Estimates, from a fitted model

# ML-estimated formation enthalpy [eV/atom]; ML-estimated room-temperature thermal conductivity [W/(cm K)]; ML-estimated Debye θ [kelvins]; ML-estimated atomic volume [Å³]; ML-estimated rigidity modulus [gigapascals]
LuBr3, -2.1 0.0148 136 33.2 9.2
BeH4O3, -1.6 0.0450 542 7.65 22.3
Sr2H4IrO6, -1.7 0.0187 329 10.95 28.2
K1.5Na0.5MgC2O6 (space group R-3m), -2.2 0.0214 459 12.08 30.4
Gd0.99Nd0.01CoO2.968 (gadolinium neodymium cobalt oxide), -2.6 0.0498 470 10.57 94
Ca2Te3O8, -2.0 0.0198 272 16.66 20.7
LuFO, -4.2 0.057 380 12.65 75
Y7Ge2 (yttrium germanide) (space group Cmmm), -0.57 0.0191 278 28.3 35.3